Neural-network predictions for materials that may not exist.

LaMg3Si8 (P-4m2, #115), (1 1 2) facet / ML-r2SCAN / work function: 4.05 eV